Neural-network predictions for real and hypothetical materials (not calculations)

With ML-HSEsol, we obtain for La2YNb2SbO12 (C2/c) (remark: without LO-TO splitting) a highest zone-center phonon frequency of 821 cm⁻¹.